Estimated by a model fitted to DFT

1. triclinic HfZrO₄(101) [baddeleyite (-101)]/rhombohedral NaLuS₂(0001) stack: ML-estimated r²SCAN+rVV10 work of separation (WoS) 0.71 J/m2
2. film of V(110) on HfSi(111) (FeB type): ML-estimated r²SCAN+rVV10 (remark: this method has passed no lab check, and failed one on pairs that react) interfacial cleavage energy 4.13 J/m2
3. rock-salt KI(110)/Th3P4-type Th₃Sb₄(110) stack: ML-estimated r²SCAN+rVV10 work of separation (WoS) 0.52 J/m2
4. rock-salt TbAs(100)/β-W(100) stack: ML-estimated r²SCAN+rVV10 work of separation (WoS) 2.67 J/m2
5. CsCl-type SmRh(100)/cubic CeO₂(111) stack: ML-estimated r²SCAN+rVV10 (remark: this method failed a lab check: work of separation) work of separation (WoS) 2.52 J/m2
6. cubic Li₂AgSb(100)/orthorhombic Ba₂ZnAs₂(010) stack: ML-estimated r²SCAN+rVV10 work of separation (WoS) 1.04 J/m2
7. oP₁₀-CrB₄(001)/trigonal SiO₂(101̄0) stack: ML-estimated r²SCAN+rVV10 (remark: this method failed a lab check: work of separation) work of separation (WoS) 2.98 J/m2
8. hexagonal MnAs(101̄0)/hexagonal MoN(101̄1) stack: ML-estimated r²SCAN+rVV10 work of separation (WoS) 1.96 J/m2
9. rhombohedral Bi₂Te₂S(0001)/cubic CdF₂(111) stack: ML-estimated r²SCAN+rVV10 work of separation (WoS) 0.28 J/m2
10. R-3m AgScO2(0001) on Pmna PdP2O6(210): ML-estimated r²SCAN+rVV10 work of separation (WoS) 0.91 J/m2
11. cubic NbC(100)/MoSi2-type OsAl₂(001) stack: ML-estimated r²SCAN+rVV10 (remark: this method failed a lab check: work of separation) work of separation (WoS) 3.78 J/m2
12. C2/m Zn2V2O7(110) on P42/mnm MgF2(100): ML-estimated r²SCAN+rVV10 work of separation (WoS) 0.76 J/m2
13. P4/mmm MnIr(110) on P-3m1 PtS2(0001): ML-estimated r²SCAN+rVV10 (remark: this method failed a lab check: work of separation) work of separation (WoS) 1.86 J/m2
14. cubic YH₂(110)/WC-type MoP(101̄1) stack: ML-estimated r²SCAN+rVV10 work of separation (WoS) 2.32 J/m2
15. film of Zr(0001) on N-terminated Ta₂N(1̄21̄1) (ε-Fe2N type): ML-estimated r²SCAN+rVV10 (remark: this method has passed no lab check, and failed one on pairs that react) interfacial cleavage energy 4.74 J/m2
16. cubic ZrRh₃(100)/hexagonal La(0001) stack: ML-estimated r²SCAN+rVV10 work of separation (WoS) 4.08 J/m2